Estimated by a model fitted to DFT

Within estimated HSE06, B occupying one C site in the first coordination shell of interstitial Li in 4H-SiC (P63mc) (remark: shallow levels aren't counted) is found to have a +1/0 thermodynamic level below the CBM of 2.94 eV.